Learned estimates of DFT results for materials that may not exist.

With ML-r2SCAN meta-GGA, we obtain for Au8Cu4La (10-11) (#150) a work function of 4.45 eV.
With ML-r2SCAN meta-GGA, we obtain for Ga2Ge10Mg3Pd2Pt10Zr3 (010) (#25) a work function of 4.25 eV.
Calculations on AlCu3Pd4 (211) (#139) with ML-r2SCAN meta-GGA yield a work function of 4.60 eV.
With ML-r2SCAN meta-GGA, we obtain for BeS2Ti (11-20) (#160) a work function of 4.10 eV.
With ML-r2SCAN meta-GGA, we obtain for the (110) surface of Rh5NbIr3 (Cmcm) a work function of 4.72 eV.
Calculations on GePSc2 (041) (#63) with ML-r2SCAN meta-GGA yield a work function of 4.00 eV.
Calculations on InPt6Sn (211) (#225) with ML-r2SCAN meta-GGA yield a work function of 4.81 eV.
With ML-r2SCAN meta-GGA, we obtain for AlPt3Zn2 (01-14) (#164) a work function of 4.96 eV.